* Ag2ZnGa2 [P-3m1]: ML-r2SCAN spectral extent of optical hyperbolicity 0.000 eV
* C16H30N2O4 [C2, no. 5]: ML-r2SCAN+rVV10 universal anisotropy factor AU 1.95